Estimated by a model fitted to DFT

## m-HfO2, In_Hf-Y_Hf complex
estimated HSE06 results
remark: shallow levels aren't counted
transition level above valence band (+1/0): 0.28 eV

## HfZrO4 (Pc), Cu_Zr-V_O complex, an ordered alloy
estimated HSE06 results
remark: shallow levels aren't counted
ε(-3/-4) referenced to the valence band edge: 5.52 eV

## monoclinic Ga2O3, In-on-Ga substitution and Zn occupying one Ga site on neighbouring sites
estimated HSE06 results
remark: shallow levels aren't counted
(0/-1) level measured from the valence band maximum: 0.98 eV